Surrogate-model predictions for real and hypothetical materials:

At the ML-r²SCAN level, Co₅Pt in Amm2 shows an elastic constant (C33) of 357 GPa. According to ML-r²SCAN+rVV10, Br₁₄Ge₂H₂₀O₁₀ in P-1 has a gap slope with pressure of -34 meV/GPa. At the ML-GW (G0W0@r²SCAN) level, BaCu₂F₈ in C2 shows an estimated least direct gap with spin-orbit coupling of 3.47 eV. According to ML-r²SCAN, B₂Mn₃Rh₉Zn₁₀ in Immm has an absorption of a small sphere in water (400 to 700 nm) of 15.7 μm²/μm³. According to ML-r²SCAN, GaSc₂Zn in Imm2 has an interband ε2 (0.5 eV) of 27.5. According to ML-r²SCAN, Au₃GeLa₂Zn₄ in P-4m2 has an interband ε2 (1 eV) of 39.2. According to ML-r²SCAN, AuNiSi₄Zn₁₀ in I4/mmm has a net moment of 0.000 μB per atom. According to ML-r²SCAN+rVV10, F₆InRu in C2/m has a hole density of states mass of 14.4 m_e.